ML estimates for known or invented materials (not first-principles results).

At the ML-r2SCAN level, HoCu2In (Fm-3m) shows a plasma energy of 5.1 eV.
According to ML-r2SCAN+rVV10, Al2HgS4 (#81) has a ΔHf of -1.0 eV/atom.